Output of a DFT surrogate (not first-principles results).

formula & space group & functional & DOS at E_F [per eV per atom] \\
\hline
NiTi2Te4 & C2/m & ML-r²SCAN & 0.431 \\